{"compound": "hexagonal Ge6 O43 Sb4 Sr9 Zr8", "space_group": "No. 194", "system": "Sm substituting for Sr", "method": "an ML model of the study of a defect (r2SCAN, against HSE06's band edges)", "remark": "further charges may be stable", "formation energy of the defect with the Fermi level at mid-gap, under growth conditions that favour it [eV]": 0.66}
{"compound": "Si-Al-La-O glass (cation ratio Si:Al:La = 69:18:13)", "method": "an ML model of a learned potential", "density (d) [g/cm^3]": 2.84}
{"compound": "trigonal Ga2 Mn2 Pt10 Y5", "space_group": "No. 157", "system": "(10-10) slab", "method": "ML-r2SCAN+rVV10", "work function [eV]": 3.71}
{"compound": "rhombohedral Cd1 F10 Sn1 V1", "space_group": "No. 148", "method": "ML-r2SCAN+U", "average linear thermal expansion coefficient at 300 K [×10⁻⁶ K⁻¹]": 23.9}